Estimates, from a fitted model

For each compound: ML-estimated thermal conductivity [W/(cm K)]; ML-estimated Debye temperature Θ_D [K]; ML-estimated Young's modulus E [GPa]
VAs4 0.041 314 130
P4Ge3Ni 0.09 436 130
VPOs 0.09 389 280
GaScO3 0.12 614 240
SnEuO2 0.025 266 80
Li0.05Na0.95F 0.10 488 71
lanthanum monobromide 0.18 202 58
Yb3Ga5O12 0.059 507 220